ML-r2SCAN with hybrid band edges predicts that amorphous Si0.7Al0.3O1.59N0.18 on GaN (remark: a learned potential made the glass; this method failed a lab check) has an electron barrier of 3.69 eV.
ML-r2SCAN with hybrid band edges gives amorphous P₀.₉Sc₀.₁O₂.₄ in contact with Si (remark: a learned potential made the glass; this method failed a lab check) an electron barrier of 3.99 eV.